Surrogate-model predictions

zinc-blende GaSb in F-43m, Cl on Sb's site next to a vacancy of Ga | estimated HSE | binding energy for (Cl_Sb–V_Ga)^-1 from Cl_Sb^+1 + V_Ga^-2 (positive if bound): 2.01 eV
cubic In2O3, complex formed by a vacancy on the O sublattice and Sr on the In site (V_O–Sr_In) | ML-estimated HSE | binding energy for neutral defects (positive if bound): 3.01 eV
diamond cubic Si, complex formed by an interstitial Cl atom and a substitutional Ag impurity (Cl_i–Ag_Si) | ML-predicted HSE | binding energy for (Ag_Si–Cl_i)^0 from Ag_Si^-1 + Cl_i^+1 (positive if bound): 1.28 eV
zinc-blende InP in F-43m, N on P's site next to Zr on In's site | surrogate HSE | binding energy for Fermi energy at the valence band edge (positive if bound): 0.06 eV
zinc-blende GaAs in F-43m, C on As's site next to Zr on Ga's site | ML-predicted HSE | binding energy for (C_As–Zr_Ga)^0 from C_As^-1 + Zr_Ga^+1 (positive if bound): 0.49 eV
3C-CSi, complex formed by an interstitial K atom and N on the C site (K_i–N_C) | ML-predicted HSE | binding energy for Fermi energy at mid-gap (positive if bound): -0.51 eV
cuprite Cu2O, complex formed by Na on the Cu site and Mn on the Cu site (Na_Cu–Mn_Cu) | estimated HSE | binding energy for (Mn_Cu–Na_Cu)^+2 from Mn_Cu^+2 + Na_Cu^0 (positive if bound): 0.32 eV
wurtzite GaN in P63mc, vacancy of Ga next to interstitial Cr | ML-estimated HSE | binding energy for neutral defects (positive if bound): 6.42 eV